Estimated by a model fitted to DFT

Crystal & Symmetry & Case & Method & Pair binding energy ($\mathrm{Li_{Hf}}^{0}$ + $\mathrm{Na_{i}}^{+}$ ⇌ ($\mathrm{Li_{Hf}}$-$\mathrm{Na_{i}}$)$^{+}$, positive = bound) [eV] \\
\hline
monoclinic HfO$_2$ & P2$_1$/c & sodium interstitial adjacent to lithium substituting for hafnium & ML-predicted HSE06 & 1 \\